About these data: all values are estimated by a machine-learned model of the named method and are neither calculated nor measured. Some random noise has been added.

For the best-site segregation energy (interface minus semiconductor interior) for Be on a host lattice site located at the Si(111)/CaGe2 boundary (remark: an idealized interface), the ML-estimated r2SCAN value is -0.7 eV.
Going by ML-estimated r2SCAN, the segregation energy per dopant atom for As on the Ge sublattice at the buried interface of Cr-covered Ge(001) (remark: an idealized interface) should be -1.0 eV.
For reference, the ML-estimated r2SCAN best-site segregation energy (interface minus semiconductor interior) for the amorphous Sn0.6Zn0.4O1.6/Si(001) heterointerface hosting an interstitial Pd atom (remark: an idealized interface; a learned potential made the glass) is -0.45 eV.
The solute segregation energy (energy with the dopant at its preferred interface site less that with it in the semiconductor) that ML-estimated r2SCAN assigns to the amorphous Ta0.6Si0.4O2.3/Si(001) heterointerface hosting B substituting for Si (remark: an idealized interface; a learned potential made the glass) is -0.5 eV.
The value we adopt for the ML-estimated r2SCAN best-site segregation energy of interstitial Sc at the interface that Ge(110) forms with Lu3Si5 (remark: an idealized interface) is -1.64 eV.
We consider Be on a host lattice site located at the Si(001)/NbPtSi boundary (remark: an idealized interface), for which the ML-estimated r2SCAN interface segregation energy (referenced to the dopant inside the semiconductor, negative if the best interface site attracts it) is -2.01 eV.
Note on an interstitial H atom at the boundary between Si(001) and a film of amorphous Al0.6Si0.4O1.7 (remark: an idealized interface; a learned potential made the glass): interface segregation energy (referenced to the dopant inside the semiconductor, negative if the best interface site attracts it) with ML-estimated r2SCAN is -0.7 eV.
The interfacial segregation energy obtained with ML-estimated r2SCAN for Au at an interstitial site placed at the Mg-on-Si(001) interface (remark: an idealized interface) is -2.78 eV.
The ML-estimated r2SCAN functional places the solute segregation energy (energy with the dopant at its preferred interface site less that with it in the semiconductor) for the Pt interstitial at the interface of Si(001) with an overlayer of MoN (rock salt) (remark: an idealized interface) at -0.5 eV.
ML-estimated r2SCAN puts the interface segregation energy (referenced to the dopant inside the semiconductor, negative if the best interface site attracts it) for As at a site normally held by Si at the buried interface of Ir (fcc)-covered Si(001) (remark: an idealized interface) at -1.5 eV.
The short answer is that the ML-estimated r2SCAN segregation energy (best interface site versus semiconductor bulk, negative values favour pile-up) for an interface between TiB and Si(110) containing Ge on the Si sublattice (remark: an idealized interface) is 0.30 eV.
What does ML-estimated r2SCAN give for the dopant segregation energy (positive if the dopant prefers the semiconductor interior to every interface site) of a single Cr interstitial at the junction of amorphous Y0.8Al0.2O1.5 and Si(001) (remark: an idealized interface; a learned potential made the glass)? -0.14 eV.
The segregation energy that ML-estimated r2SCAN assigns to a substitutional Se atom in the interfacial region of TaB2 (AlB2 type)/SiGe(110) (remark: an idealized interface) is -2.2 eV.
The energy of segregation (dopant at the optimal interface site minus dopant in the semiconductor) that ML-estimated r2SCAN assigns to the YNi/Si(001) heterointerface hosting a single B interstitial (remark: an idealized interface) is about -3.9 eV.
In the case of an extra vanadium atom between lattice sites at the interface of ZrSi2 on Si(110) (remark: an idealized interface), the segregation energy from ML-estimated r2SCAN is -2.38 eV.
If ML-estimated r2SCAN is used for the Ti interstitial where Hf5Ge3 meets Si(110) (remark: an idealized interface), the resulting interfacial segregation energy (energy at the preferred interface site, taking the semiconductor interior as zero) is -2.46 eV.
As for the amorphous Y2O3/Si(001) interface with interstitial Ni (remark: an idealized interface; a learned potential made the glass), the solute segregation energy (energy with the dopant at its preferred interface site less that with it in the semiconductor) with ML-estimated r2SCAN comes out at 0.22 eV.
Entry for an interstitial Ni atom at the buried interface of HfZn2-covered Si(001) (remark: an idealized interface): ML-estimated r2SCAN dopant segregation energy = -2.1 eV.
